Neural-network predictions (not first-principles results).

With ML-r²SCAN, we obtain for Nd2ZnSi3 [Pna21] a resistivity times mean free path along best axis of 35 ×10⁻¹⁶ Ω m².